At the ML-r2SCAN+rVV10 level, Os(0001) bonded to Nb2C(01−12) (anti-CdI2 type) (remark: this method failed a lab check) shows a work of separation of 4.3 J/m².
According to ML-r2SCAN+U, a (001)-oriented surface of CrCaMnF7 [P2/c, #13] (from the bulk band edges) has an ionization potential of 6.6 eV.
At the ML-HSE06 level, a substitutional N impurity at the O site (N_{O}) in TaBiLi2O6 [R3, #146] (remark: further charges may be stable) shows a (−/0) acceptor level above the valence band of 2.2 eV.
At the ML-r²SCAN level, Zr3O3N2 [P4_2/ncm, #138] shows an ε_elec from r2SCAN of 5.5.
At the ML-r²SCAN level, W2B on c-BN(110) shows an interface energy of 4.5 J/m².
According to ML-r2SCAN+rVV10, melt-quenched amorphous C51B42Si7 (2.527 g/cc) (remark: a learned potential made the glass) has an elastic modulus of 308 GPa.
At the ML-r²SCAN level, Y4GeSi3 [Pmm2, #25] shows a modulus of elasticity in shear of 66 GPa.
According to ML-r2SCAN+rVV10 with HSE06 band edges, Al3Sc(111) bonded to ZrO2(−111) (baddeleyite structure) has a φBn of 1.2 eV.